Q: What does ML-r2SCAN give for PaY₅ in P6/mmm, hexagonal?
A: The bulk modulus K is 45 GPa.

Task: estimate the ML-r2SCAN result for Ba₃Ta₂Si₂P₈ in Pca2₁, orthorhombic.
Answer: G 27 GPa